Surrogate-model predictions

- Fm-3m HfN(100) on I4/mmm Pt2Si(112): ML-predicted r2SCAN+rVV10 work of separation 2.98 J/m²
- P-6m2 WC(10-11) on R-3m LiRhO2(10-14): ML-predicted r2SCAN+rVV10 (remark: this method failed a lab check: work of separation) work of separation 3.35 J/m²
- interface between CuZn(110) and CrB-structured NbB(010): ML-predicted r2SCAN+rVV10 (remark: this method has passed no lab check, and failed one on pairs that react) work of separation 3.43 J/m²
- La2BiO2(103) deposited on NbSi2(0001): ML-predicted r2SCAN+rVV10 work of separation 1.71 J/m²
- YP(100) deposited on CoGa3(100): ML-predicted r2SCAN+rVV10 work of separation 1.31 J/m²
- Sr(0001) deposited on RuAl(110): ML-predicted r2SCAN+rVV10 work of separation 2.21 J/m²
- SnF3(100) deposited on BeO2H2(011): ML-predicted r2SCAN+rVV10 work of separation 0.53 J/m²
- interface between Ca(001) and ζ-Fe2N-structured W2C(101): ML-predicted r2SCAN+rVV10 (remark: this method has passed no lab check, and failed one on pairs that react) work of separation 2.34 J/m²